Within ML-r2SCAN shifted to the HSE06 gap, ordered Rb₀.₇₅Na₀.₂₅Si (P2₁/c, monoclinic) is found to have an estimated onset energy in excess of the band gap Eg of 0.138 eV.